Approximate values from a learned model for possibly hypothetical materials (not simulated directly).

With ML-r2SCAN+rVV10, we obtain for a-Al0.36Si0.33Lu0.16Ti0.15Ox (remark: a learned potential made the glass) a formation energy per atom of -3.2 eV per atom.

Calculations on a-Zn0.44Mg0.3Ga0.16Al0.1Ox with ML-r2SCAN+rVV10 (remark: a learned potential made the glass) yield a formation energy per atom of -2.2 eV per atom.

Calculations on a-Al0.3Ge0.25Si0.26B0.19Ox with ML-r2SCAN+rVV10 (remark: a learned potential made the glass) yield a formation energy per atom of -2.6 eV per atom.

With ML-r2SCAN+rVV10, we obtain for amorphous Al78Co15Y7 oxide (remark: a learned potential made the glass) a formation energy per atom of -3.1 eV per atom.